Estimates for ideal, clean interfaces

We ran surrogate r2SCAN+rVV10 on the YPt3(100)/Co2MnSi(111) interface and found that its work of interfacial separation is 4.3 J/m^2. We ran surrogate r2SCAN+rVV10 on the Pd(111)/LaSn3(111) interface and found that its work of interfacial separation is 3.2 J/m^2. We ran surrogate r2SCAN+rVV10 on the Ni3S2(10-11)/TiPtGe(110) interface (remark: this method failed a lab check: work of separation) and found that its work of interfacial separation is 2.2 J/m^2. We ran surrogate r2SCAN+rVV10 on the TaNi3(100)/Cr2AlC(10-10) interface and found that its work of interfacial separation is 2.8 J/m^2. We ran surrogate r2SCAN+rVV10 on the hexagonal NbN(10-11)/BaCu2Se2(001) interface (remark: this method failed a lab check: work of separation) and found that its work of interfacial separation is 2.8 J/m^2. When Pnma ScAlO3(110) on P21/c La2Si2O7(100) is calculated with surrogate r2SCAN+rVV10, the work of interfacial separation is 1.6 J/m^2. We ran surrogate r2SCAN+rVV10 on the HfSi(001)/CaGe2O5(100) interface (remark: this method failed a lab check: work of separation) and found that its work of interfacial separation is 2.3 J/m^2. When Ag(001) on a berlinite-structured AlPO4(10−12) substrate is calculated with surrogate r2SCAN+rVV10 (remark: this method failed a lab check: a work of adhesion's change between two substrates), the work of separation (WoS) is 0.4 J/m^2. We ran surrogate r2SCAN+rVV10 on Pnma YAlO3(001) on Fm-3m PbSe(110) and found that its work of interfacial separation is 0.8 J/m^2. When R-3m PtTe(0001) on R-3m Bi3Se4(0001) is calculated with surrogate r2SCAN+rVV10, the work of interfacial separation is 0.3 J/m^2. When the Pd(111)/Ti6Ge5(011) interface is calculated with surrogate r2SCAN+rVV10, the work of interfacial separation is 4.4 J/m^2. We ran surrogate r2SCAN+rVV10 on P-3m1 MgO2H2(0001) on Cmc21 Si2N2O(100) and found that its work of interfacial separation is 1 J/m^2. When the HoTl(110)/Dy2O3(110) interface is calculated with surrogate r2SCAN+rVV10 (remark: this method failed a lab check: work of separation), the work of interfacial separation is 2 J/m^2. When I4/mcm Pt3Ge(101) on Pm-3m ZrRh3(110) is calculated with surrogate r2SCAN+rVV10, the work of interfacial separation is 4.2 J/m^2. We ran surrogate r2SCAN+rVV10 on Ce(111) on a C40-structured NbSi2(0001) substrate (remark: this method has passed no lab check, and failed one on pairs that react) and found that its work of separation (WoS) is 3.1 J/m^2. When the YbHg(110)/Pd7Se2(10-1) interface is calculated with surrogate r2SCAN+rVV10, the work of interfacial separation is 2.9 J/m^2. When the hexagonal NbN(10-10)/Ba2Bi2O5(100) interface is calculated with surrogate r2SCAN+rVV10 (remark: this method failed a lab check: work of separation), the work of interfacial separation is 1.2 J/m^2. We ran surrogate r2SCAN+rVV10 on Pnma PdGe(111) on Fd-3m Si(111) (remark: this method failed a lab check: work of separation) and found that its work of interfacial separation is 2.5 J/m^2. When the Ca2Ge(001)/RuAl2(001) interface is calculated with surrogate r2SCAN+rVV10, the work of interfacial separation is 1.8 J/m^2. We ran surrogate r2SCAN+rVV10 on the cubic SrZrO3(110)/Ge(110) interface and found that its work of interfacial separation is 1.3 J/m^2. We ran surrogate r2SCAN+rVV10 on the Ga4GeO8(20-1)/OsP2(010) interface and found that its work of interfacial separation is 1.1 J/m^2. When the Pd3S(110)/PtIn2(110) interface is calculated with surrogate r2SCAN+rVV10, the work of interfacial separation is 2.5 J/m^2. When the Ni3Ge(100)/cubic C(110) interface is calculated with surrogate r2SCAN+rVV10 (remark: this method failed a lab check: work of separation), the work of interfacial separation is 5.3 J/m^2. When Fm-3m YP(100) on P-4m2 Ga2AsP(100) [zincblende (110)] is calculated with surrogate r2SCAN+rVV10 (remark: this method failed a lab check: work of separation), the work of interfacial separation is 0.8 J/m^2.